Predictions of a model fitted to DFT for known or invented materials

Q: What does ML-r²SCAN give for Mg2Tl3Zn2As3O13 (P21/c) (remark: without LO-TO splitting)?
A: The highest zone-center phonon frequency is 873 cm-1.

Q: What does ML-r²SCAN give for tetragonal TiPd₄Ni₅ (P4/mmm, no. 123) (remark: without LO-TO splitting)?
A: The highest zone-center phonon frequency is 288 cm-1.

Q: What does ML-r²SCAN give for rhombohedral LiCa₃Th₄SbAs₆O₂₅ (R3̄m, no. 166) (remark: without LO-TO splitting)?
A: The highest zone-center phonon frequency is 864 cm-1.

Q: What does ML-r²SCAN give for monoclinic CaRuO₄ (P2/c, no. 13) (remark: without LO-TO splitting)?
A: The highest zone-center phonon frequency is 807 cm-1.

Q: What does ML-r2SCAN+rVV10 give for C16H12FIO2S (P-1) (remark: without LO-TO splitting)?
A: The highest zone-center phonon frequency is 3141 cm-1.

Q: What does ML-r²SCAN give for orthorhombic La₃CuSi₃Ge₆Pd₂ (Cmcm, no. 63) (remark: without LO-TO splitting)?
A: The highest zone-center phonon frequency is 344 cm-1.

Task: estimate the ML-r²SCAN result for RbV5Se8 (Cm) (remark: without LO-TO splitting).
Answer: highest zone-center phonon frequency 306 cm-1

Q: What does ML-r2SCAN+rVV10 give for spinel Sc₂CdSe₄ (remark: without LO-TO splitting)?
A: The highest zone-center phonon frequency is 295 cm-1.

Task: estimate the ML-r²SCAN result for triclinic MgGa₂Ti₃O₁₀ (P1̄, no. 2) (remark: without LO-TO splitting).
Answer: highest zone-center phonon frequency 808 cm-1

Q: What does ML-HSE06 give for monoclinic ordered In₀.₁₂₅Al₀.₈₇₅N (Cm, no. 8) (remark: without LO-TO splitting)?
A: The highest zone-center phonon frequency is 773 cm-1.

Q: What does ML-r²SCAN give for orthorhombic AcAl₂N₃ (Cmc2₁, no. 36) (remark: without LO-TO splitting)?
A: The highest zone-center phonon frequency is 779 cm-1.

Q: What does ML-r²SCAN give for monoclinic Li₃Be₂SbO₆ (C2/m, no. 12) (remark: without LO-TO splitting)?
A: The highest zone-center phonon frequency is 823 cm-1.